Estimates, from a fitted model

# ML-estimated bulk modulus [GPa]; ML-estimated Young's modulus [GPa]
Tb0.4Sm1.6O3 is 150, 160
SrHCF2 is 41, 48.6
SiGeSe is 36, 58
Sr<sub>3</sub>GeS<sub>2</sub>H<sub>12</sub>O<sub>17</sub> is 44, 48.2
V<sub>5</sub>Pt<sub>4</sub> is 240, 276
Zr<sub>2.86</sub>N<sub>3.7</sub>S<sub>0.3</sub> is 210, 275
La5(GeSb)2 is 58, 73
Zr<sub>3</sub>As<sub>2</sub> is 120, 166